Estimated by a model fitted to DFT

{"compound": "bulk 2H-MoS2", "system": "Ag_Mo-Se_S pair", "method": "estimated HSE06", "remark": "shallow levels aren't counted", "transition level above valence band (0/-1) [eV]": 0.43}
{"compound": "α-BeO", "system": "silicon atom occupying a beryllium site beside a F_O substitution", "method": "surrogate HSE06", "pair binding energy (F_O(-1) + Si_Be(0) → F_O–Si_Be(-1)) [eV]": 3.03}
{"compound": "sapphire (Al2O3)", "system": "Cd substituting for Al paired with a Li atom at an interstitial site", "method": "ML-predicted HSE06", "remark": "shallow levels aren't counted", "E(0/-2) − E_VBM [eV]": 7.76}
{"compound": "rutile (TiO2)", "system": "nearest-neighbor pair of niobium replacing a titanium atom and a molybdenum atom occupying a titanium site", "method": "surrogate HSE06", "E_B (neutral) [eV]": 0.01}
{"compound": "hexagonal La2O3", "space_group": "P-3m1", "system": "nearest-neighbour pair of the Si_La substitutional defect and C at a site normally held by O", "method": "ML-predicted HSE06", "reaction energy gain for C_O(-2) + Si_La(-1) → C_O–Si_La(-3) [eV]": 0.94}
{"compound": "bulk hexagonal BN", "system": "Fe substituting for B beside C substituting for B", "method": "surrogate HSE06", "pair binding energy (C_B(+1) + Fe_B(-1) → C_B–Fe_B(0)) [eV]": 1.71}
{"compound": "wurtzite AlN", "space_group": "P63mc", "system": "Li_i defect directly beside the Al interstitial", "method": "ML-estimated HSE06", "charge-neutral pair binding energy [eV]": 2.1}
{"compound": "4H-SiC", "space_group": "P63mc", "system": "one F atom in an interstitial position adjacent to Sb substituting for C", "method": "estimated HSE06", "complex binding energy, Sb_C(+2) + F_i(-1) → Sb_C–F_i(+1) [eV]": 1.5}
{"compound": "HfSiO4", "space_group": "I41/amd", "system": "silicon interstitial beside scandium replacing a hafnium atom", "method": "surrogate HSE06", "remark": "shallow levels aren't counted", "transition level above valence band (-1/-3) [eV]": 6.12}
{"compound": "GaAs", "space_group": "F-43m", "system": "Cr migration by the interstitial mechanism, zinc-blende, charge +2", "method": "ML-r2SCAN", "migration barrier [eV]": 0.75}
{"compound": "bixbyite In2O3", "space_group": "Ia-3", "system": "Ta at a site normally held by In and a single Mg atom replacing In side by side", "method": "ML-predicted HSE06", "association energy for Mg_In(-1) + Ta_In(+2) → Mg_In–Ta_In(+1) [eV]": 0.89}
{"compound": "wurtzite GaN", "system": "complex of an extra Ga atom between lattice sites and the Ge_Ga substitutional defect at nearest-neighbour separation", "method": "ML-estimated HSE06", "remark": "shallow levels aren't counted", "+4/+2 transition level relative to the CBM (downward) [eV]": 1.85}
{"compound": "diamond cubic Si", "space_group": "Fd-3m", "system": "C on Si's site next to interstitial Mn", "method": "ML-predicted HSE06", "binding energy (positive if they attract) (C_Si(0) + Mn_i(+1) → C_Si–Mn_i(+1)) [eV]": 0.07}
{"compound": "monoclinic HfO2", "space_group": "P21/c", "system": "P occupying one Hf site adjacent to the Si-on-Hf substitution", "method": "estimated HSE06", "charge-conserving binding energy for P_Hf(+1) + Si_Hf(0) → P_Hf–Si_Hf(+1) [eV]": 0.92}
{"compound": "Hf0.5Zr0.5O2 in hafnia's polar orthorhombic form, with Hf and Zr in alternate (001) planes", "system": "Ta on interstitial sites, q = +5", "method": "ML-predicted r2SCAN", "migration enthalpy [eV]": 2.35}
{"compound": "Y3Al5O12", "space_group": "Ia-3d", "system": "+2 state of Te_O bound to a nearest-neighbour O vacancy, garnet", "method": "ML-estimated r2SCAN", "diffusion barrier [eV]": 2.8}